crystal	symmetry	system	theory	remark	result
SrPNbO6	Pnnm	-	ML-HSE	-	predicted bandgap 4.52 eV
Zn2BeO3	Imm2	substitutional Li impurity at the Be site (Li_{Be}), growth conditions giving the lowest defect formation energy	ML-r²SCAN with HSE06 band edges	further charges may be stable	defect formation energy at mid-gap 0.27 eV
BaSiTe3	C2/m	-	ML-r²SCAN+rVV10	-	valence-band hole effective mass 0.63 m0
Cmcm TiSi2(010) on C2/m Ga4GeO8(20-1)	-	-	ML-r²SCAN+rVV10 with HSE06 band edges	this method failed a lab check	φBn 0.28 eV